K<sub>x</sub>Ag<sub>1−x</sub>TaO<sub>3</sub> (x = 0.5)/AgTaO<sub>3</sub> heterostructure, coherently strained to (001)-oriented Ba<sub>0.5</sub>Pb<sub>0.5</sub>HfO<sub>3</sub>
functional: an ML model of a dielectric-dependent hybrid + spin-orbit coupling
remark: this method failed a lab check
VBO (K<sub>0.5</sub>Ag<sub>0.5</sub>TaO<sub>3</sub> relative to AgTaO<sub>3</sub>): -0.24 eV

BaPd(010) on rhombohedral Ga<sub>2</sub>O<sub>3</sub>(0001)
functional: ML-r²SCAN+rVV10 with HSE06 band edges
remark: this method failed a lab check
n-SBH: 0.41 eV

Mo<sub>2</sub>C(010) on CaTiO<sub>3</sub>(001)
functional: ML-r²SCAN+rVV10 with HSE06 band edges
remark: this method failed a lab check
n-SBH: 0.33 eV

monoclinic Hf<sub>5</sub>BN<sub>3</sub> (Cm)
functional: ML-r²SCAN
shear modulus: 143 GPa

Fm-3m Al(111) on I4/m Ta21Te8(110)
functional: ML-r²SCAN+rVV10
remark: this method failed a lab check
ideal work of separation (W<sub>sep</sub>): 2.00 J/m^2

a-GeTeSe (atomic ratio Ge:Te:Se = 23:45:32)
functional: ML-r²SCAN
remark: a learned potential made the glass
dielectric constant κ (static): 16.3

a-SnAlTe (atomic ratio Sn:Al:Te = 47:9:44)
functional: ML-r²SCAN+rVV10
remark: a learned potential made the glass
mass density ρ<sub>m</sub>: 5.60 g/cc

rhombohedral Ta<sub>15</sub>O<sub>13</sub> (tantalum oxide) (R-3m)
functional: ML-r²SCAN
K<sub>0</sub>: 265 GPa

Al<sub>x</sub>Ga<sub>1−x</sub>P (x = 0.75)/GaAs<sub>1−x</sub>P<sub>x</sub> (x = 0.375) heterostructure, coherently strained to (001)-oriented GaP
functional: ML-HSE06 + spin-orbit coupling
remark: this method failed a lab check
CBO (GaAs<sub>0.625</sub>P<sub>0.375</sub> relative to Al<sub>0.75</sub>Ga<sub>0.25</sub>P): 0.46 eV

Al2SbP (P-4m2), (112) surface
functional: ML-r²SCAN
valence band maximum below the vacuum level: 5.31 eV

MoNi3 on CdTe(001)
functional: ML-r²SCAN with HSE06 band edges
remark: this method failed a lab check
n-SBH: 0.50 eV

tetragonal Ra<sub>2</sub>Ni<sub>3</sub>CuP<sub>4</sub> (radium nickel copper phosphide) (I4mm)
functional: ML-r²SCAN
K<sub>0</sub>: 75 GPa

amorphous SiO<sub>2</sub>/HfO<sub>2</sub> stack with an oxide layer whose cations are 50% cerium and 50% tungsten
functional: ML-r²SCAN
remark: a learned potential made the glass; this method failed a lab check; the HfO2 is largely crystalline
change in threshold voltage: -0.474 V

tetragonal Sn (I4<sub>1</sub>/amd), migration of the Sn vacancy, path: the easiest
functional: ML-r²SCAN on a learned potential's paths
migration barrier: 0.15 eV

amorphous SiO<sub>2</sub>/HfO<sub>2</sub> interface with 3.6×10¹⁴ cations per cm² (50% Ho, 50% Zr) added as an oxide layer
functional: ML-r²SCAN
remark: a learned potential made the glass; this method failed a lab check; the HfO2 is largely crystalline
change in threshold voltage: -0.209 V

Si5Se6 (Fddd)
functional: ML-HSE
remark: without LO-TO splitting
highest phonon wavenumber at q = 0 (without LO–TO splitting): 483 1/cm

orthorhombic ErInTe<sub>3</sub> (erbium indium telluride) (Cmc2<sub>1</sub>)
functional: ML-r²SCAN
clamped-ion permittivity ε<sub>∞</sub> computed with the r2SCAN functional: 8.3

monoclinic YAlO<sub>3</sub> (yttrium aluminum oxide) (P2<sub>1</sub>/m), O vacancy
functional: ML-r²SCAN with HSE06 band edges
remark: further charges may be stable
(-/0) acceptor level above the valence band: 5.90 eV

monoclinic Ti-Ga-Sn compound Ti<sub>4</sub>GaSn (Pm)
functional: ML-r²SCAN
room-temperature resistivity: 82 micro-ohm cm

rhombohedral Zr<sub>7</sub>Ga<sub>4</sub>Bi<sub>3</sub>O<sub>7</sub> (zirconium gallium bismuth oxide) (R-3m)
functional: ML-GGA-PBEsol
shear modulus: 43.9 GPa

monoclinic Al<sub>4</sub>Sr<sub>2</sub>SiGeN<sub>8</sub> (Pm)
functional: ML-HSE06, on the structure from r²SCAN
ε<sub>∞</sub> (HSE06): 4.41

interface between ZrVSi and c-BN(110)
functional: ML-r²SCAN with HSE06 band edges
remark: this method failed a lab check
n-SBH: 2.97 eV

amorphous As12Ag10S78
functional: ML-r²SCAN+rVV10
remark: a learned potential made the glass
mass density ρ<sub>m</sub>: 3.05 g/cc

Na2Se2O7 (Imma)
functional: ML-r²SCAN
CBM effective mass: 0.61 m₀